These calculated values have been blurred a little, so none is exact

approximate HSE06 run on wurtzite AlN, nearest-neighbor pair of a Ti atom occupying an Al site and O on the N site (remark: at or just beyond a band edge in HSE06) finished: -1/-2 level relative to the VBM = 5.89 eV